Values estimated by a neural network:

Calculations on the (121) facet of C10H12Br10O8 in P-1, #2 (from the bulk band edges) with ML-r²SCAN+rVV10 yield an ionization potential of 6.35 eV.